A fitted model's guesses for real and hypothetical materials (not first-principles results)

[ML-r2SCAN with HSE06 band edges] PtSi3P2 (P1), C on P's site (remark: further charges may be stable): (0/-) acceptor level above the valence band = 0.00 eV
[ML-r2SCAN+rVV10 with HSE06 band edges] Mn₂MgSnTe₄ (I-42m, #121), V_{Mn} defect (remark: further charges may be stable): (0/-) acceptor level above the valence band = 0.30 eV
[ML-r2SCAN+rVV10 with HSE06 band edges] Sr₂CaIn₂SnS₅ (I2₁3, #199), V_{In} defect (remark: further charges may be stable): (0/-) acceptor level above the valence band = 0.10 eV
[ML-HSE] CaS (calcium sulfide) (Fm-3m, #225), N_{S} defect (remark: further charges may be stable): (0/-) acceptor level above the valence band = 1.40 eV